amorphous Si91La9 oxynitride with 15% N | ML-r²SCAN (remark: a learned potential made the glass) | formation energy -2.64 eV/atom
Na3Ce2AcTe6 [C2/m] | ML-r²SCAN | electronic permittivity by r2SCAN 5.79
Fr2Ga6S5O5 [C2/m] | ML-HSE | electronic permittivity 3.65
Hf2Mg3ZrO9 [R-3] | ML-r²SCANh | energy of formation -3.43 eV per atom
TaTi2SbSe9(010) slab [Cm] | ML-GGA-PBEsol | surface energy 0.34 J/m²
cesium diiodobromide [Pnma] | ML-r²SCAN+rVV10 | shear modulus 5.2 GPa
Si2CN4(100)/Li2HgO2(001) (I4/mmm) stack, lattice match 2 | ML-r²SCAN+rVV10 with HSE06 band edges | valence offset (film less substrate) -0.19 eV
a-Al2O3-HfO2-SrO (molar ratio 25.8:44:30.2) | ML-r²SCAN (remark: a learned potential made the glass) | static dielectric constant 12.7
C2H8ClN5O [P-1], interstitial O, in the growth that favours it most | ML-r²SCAN+rVV10 with HSE06 band edges (remark: further charges may be stable) | formation energy with Fermi level in mid gap 1.99 eV
Ca2SnI3 [P3m1] | ML-r²SCAN+rVV10 | mean electron mass 0.44 electron masses
BeB4C2N2 [Pnma] | ML-HSE | predicted band gap 1.70 eV
PbY5Te4 [I4/m] | ML-r²SCAN+rVV10 | bulk modulus 65 GPa
NbCo2B2Se8 [Pnma] | ML-r²SCAN | plasma frequency 1.12 eV
a-Si0.63Mg0.37O1.05N0.39 | an ML model of a learned potential | density 2.70 g/cm³
Ta40Cu5Ni2Pd3 [I-4m2] | ML-r²SCAN+rVV10 | predicted band gap 0.00 eV
a-GeO2-ZnO-SiO2-TiO2 (molar ratio 73:15:6:6) | ML-r²SCAN with HSE06's shift (remark: a learned potential made the glass; this method failed a lab check) | predicted Tauc gap 4.45 eV
Ga4Si3O12(112) slab [I-42d] | an ML model of the study of adsorption in HSE06+D4 (starting from r²SCAN's structures) | adsorption energy of CO by HSE06+D4 -1.06 eV
stannous metaphosphate [Cc] | ML-r²SCAN+D4 | energy of formation -2.14 eV per atom
Ga0.6Ti0.4O1.46N0.16/gallium nitride interface | ML-r²SCAN with hybrid band edges (remark: a learned potential made the glass; this method failed a lab check) | electron barrier 1.03 eV
Na3Sr2PaTl6Ga6S18 [I422] | ML-r²SCAN+rVV10 | hole mass 0.92 m_e
CaIn2F8 [C2/m], indium self-interstitial | ML-HSE (remark: further charges may be stable) | transition level above valence band (+1/0) 6.22 eV
Be2WSiN4 [R3m] | ML-r²SCAN, quasi-harmonic to first order | mean linear thermal expansion at 300 K by r2SCAN 4.4 10⁻⁶/K
PbLa2S4(201) slab [Pm], from the bulk band edges | ML-HSE | ionization potential 5.51 eV
Sr2Ge4Se13 [P21/c], P on Se's site | ML-r²SCAN with HSE06 band edges (remark: further charges may be stable) | transition level above valence band (0/-1) 0.93 eV
LuRu–alumina interface | ML-r²SCAN (remark: a learned potential made the glass) | unrelaxed work of separation 3.05 J/m²
C14H17NO5(101) slab [P21] | ML-r²SCAN | ionization potential 5.68 eV
Hf2MnAl [P4/mmm] | ML-r²SCAN | shear modulus 81 GPa
Fe2HfAl [Fm-3m] | ML-r²SCAN | plasma frequency 2.97 eV
Sb2H8I6CuNZr [P21/c] | ML-r²SCAN+rVV10 | energy of formation -0.52 eV per atom
AcCoIrO6 [P312] | ML-HSEsol (remark: without LO-TO splitting) | top optical phonon 742 cm⁻¹
CdSe/Zn0.3125Cd0.1875Mg0.5S0.4375Se0.5625 on MgS0.5Se0.5(001) | ML-HSE06 + spin-orbit coupling (remark: this method failed a lab check) | hole barrier from the first layer into the second 0.72 eV
cadmium telluride/Hg0.375Cd0.625S0.3125Te0.6875 heterojunction, pseudomorphic on CdTe(110) | ML-HSE06 + spin-orbit coupling (remark: this method failed a lab check) | hole barrier from the first layer into the second -0.08 eV